Calculated results with some random noise added

m-HfO2, interstitial N as a nearest neighbour of a single S atom replacing O by approximate HSE06 (remark: S_O–N_i(+3) can rearrange into a lower defect; S_O–N_i(+1) can rearrange into a lower defect; S_O–N_i can rearrange into a lower defect; a level of S_O–N_i may be missing) => +3/+1 level below the conduction band minimum 3.73 eV
diamond-cubic Ge, complex of the S_Ge substitutional defect and one C atom in place of a host Ge atom at nearest-neighbour separation by approximate HSE06 => ε(+1/0) measured down from the conduction band edge 0.62 eV
cubic Y2O3 (Ia-3), H interstitial beside Zr replacing an Y atom by approximate HSE06 => distance of the +2/0 level below the conduction band 1.73 eV
CaF2 (Fm-3m), F at an interstitial site in the first coordination shell of the H_i defect by approximate HSE06 => CBM-referenced depth of ε(0/-2) 2.17 eV
zinc-blende ZnTe, vacancy left by a missing Zn atom immediately neighbouring the V_Zn defect by approximate HSE06 (remark: v_Zn–v_Zn can rearrange into a lower defect) => -3/-4 thermodynamic level below the CBM 0.85 eV
HfSiO4 (I41/amd), La_Hf-Si_Hf pair by approximate HSE06 => transition level below conduction band (0/-1) 6.1 eV
hexagonal GaN, nearest-neighbour configuration of the N interstitial and Sn substituting for Ga by approximate HSE06 => depth of the +2/+1 level below the CBM 1.66 eV
α-quartz GeO2, Y on Ge's site next to a vacancy of O by approximate HSE06 (remark: a lower state of Y_Ge–v_O(+2) may be missing) => +2/+1 thermodynamic level below the CBM 4.04 eV
zinc-blende GaAs (F-43m), O occupying one As site in the first coordination shell of the As_Ga substitutional defect by approximate HSE06 => charge transition level (+1/-1) below the conduction band minimum -0.39 eV
diamond, Sn_C-C_i pair by approximate HSE06 (remark: Sn_C–C_i(+2) may not be converged; Sn_C–C_i(+1) may not be converged; at or just beyond a band edge in HSE06) => energy of the +2/+1 transition below the conduction band bottom 5.62 eV
wurtzite AlN (P63mc), interstitial hydrogen by approximate HSE06 => +1/-1 level below the conduction band minimum 2.32 eV
zinc-blende InP, S atom occupying a P site next to the In vacancy by approximate HSE06 (remark: S_P–v_In(+4) can rearrange into a lower defect; the host may rearrange around S_P–v_In(+4); S_P–v_In(+1) can rearrange into a lower defect; S_P–v_In can rearrange into a lower defect; at or just beyond a band edge in HSE06) => +4/+1 thermodynamic level below the CBM 1.57 eV
zinc-blende ZnSe, V_Se-H_i pair by approximate HSE06 => transition level below conduction band (+1/-1) 0.34 eV
monoclinic ZrO2 (P21/c), Ge on Zr's site next to a vacancy of O by approximate HSE06 => +2/0 level below the conduction band minimum 2.3 eV
rutile (TiO2), O vacancy beside Mg substituting for Ti by approximate HSE06 (remark: sensitive to the host's soft mode) => ε(0/-1) measured down from the conduction band edge 0.34 eV
alpha-Al2O3 (R-3c), nearest-neighbor pair of Zr in place of one Al atom and La in place of one Al atom by approximate HSE06 => +3/+2 transition level relative to the CBM (downward) 8.06 eV